These calculated values have been blurred a little, so none is exact

compound	symmetry	system	functional	result
monoclinic HfO2	-	interstitial N in charge state +3	approximate r2SCAN	migration enthalpy (within the (1 0 0) plane) 1.32 eV
Al2O3	R-3c	Y_Al–V_Al pair in charge state -3, corundum	approximate r2SCAN	migration barrier (in all three dimensions) 2.24 eV